Estimated by a model fitted to DFT

formula & symmetry & system & functional & result \\
\hline
Y3Al5O12 & Ia-3d & Ge_int(-2), garnet & surrogate r2SCAN & migration enthalpy 0.87 eV \\
AlN & P63mc & Mo atom at an interstitial site in the +1 charge state, wurtzite & ML-estimated HSE06 & migration energy 2.04 eV \\